Estimates from a network trained on simulations for real and hypothetical materials (not simulated directly).

Crystal	Space group	System	Method	Remark	(0/−) CTL above the VBM [eV]
tetragonal CaZrV2O8	I-4m2	Cd at the Zr position (Cd(Zr))	ML-HSE06 hybrid DFT	further charges may be stable	0.65
Ba2ThZrO6	C2/m	Th on Zr's site	ML-HSE06 hybrid DFT	further charges may be stable	5.25
orthorhombic Cu2MoO4	Fddd	O vacancy defect (v(O))	ML-HSE06 hybrid DFT	further charges may be stable	1.78
lithium niobite (LiNbO2)	-	F at the O position (F(O))	ML-DD-RSH-CAM	further charges may be stable	1.80